ML estimates for real and hypothetical materials (not calculations)

CuTaF8 (space group P2/c) by ML-DD-RSH-CAM with spin-orbit coupling -> estimated bandgap energy 6.76 eV